Mo(110)–KBr(110) interface; ML-r2SCAN+rVV10 with HSE06 band edges; Φ_Bn: 1.47 eV
Pd(001) on NaF(001) (rock salt structure); ML-r2SCAN+rVV10 with HSE06 band edges; Φ_Bn: 4.47 eV
Pt3Sn(111)–La2O3(0001) interface; ML-r2SCAN+rVV10 with HSE06 band edges; Φ_Bn: 2.92 eV
Ag(001)–KTaO3(110) interface; ML-r2SCAN+rVV10 with HSE06 band edges; Φ_Bn: -0.40 eV
AgMg(110)–Pb-terminated PbTiO3(100) interface; ML-r2SCAN+rVV10 with HSE06 band edges; Φ_Bn: 0.82 eV
Ti(0001)–4H-structured SiC(10−10) interface; ML-r2SCAN+rVV10 with HSE06 band edges; Φ_Bn: 1.38 eV
Tl(0001)–MgO(001) interface; ML-r2SCAN+rVV10 with HSE06 band edges; Φ_Bn: 3.42 eV
Mo(110)–Sb2O3(100) interface; ML-r2SCAN+rVV10 with HSE06 band edges; Φ_Bn: 1.11 eV